The ML-estimated tensile modulus of Ni0.37Au0.63 (Fm-3m) is 117 GPa.
The ML-estimated modulus of rigidity of SiBMo is 290 GPa.
The ML-estimated band gap of LiCrSe2 (space group Fd-3m) is 1.2 eV.
The ML-estimated average atomic volume of Br₂H₉ISV₃ is 15.66 Å³.
The ML-estimated lattice parameter c of AlGaS₃ (space group P6₁, #169) is 20.8 Å.
The ML-estimated thermal conductivity of Mg₈NSn₃ is 4.53 W/(m K).
The ML-estimated compression modulus of PtNiAs is 161 GPa.
The ML-estimated Debye temperature of Ti2Be4SiO10 is 691 kelvin.